Neural-network predictions for real and hypothetical materials (not simulated directly).

According to ML-r2SCAN+rVV10, the ScB2 (10-11) [P6/mmm]/SiC (111)B [F-43m] interface (remark: this method failed a lab check) has an ideal work of separation (W_sep) of 4.34 J m-2.
According to ML-r2SCAN+rVV10, P21/c ZrO2(11-1) on Fm-3m CeO2(111) (remark: this method failed a lab check) has an ideal work of separation (W_sep) of 2.24 J m-2.
According to ML-r2SCAN+rVV10, the Nb3Te (100) [Pm-3n]/K3As (0001) [P6_3/mmc] interface (remark: this method failed a lab check) has an ideal work of separation (W_sep) of 0.99 J m-2.
At the ML-r2SCAN+rVV10 level, the Hf5Te4 (110) [I4/m]/SrMg (100) [Pm-3m] interface (remark: this method failed a lab check) shows an ideal work of separation (W_sep) of 1.13 J m-2.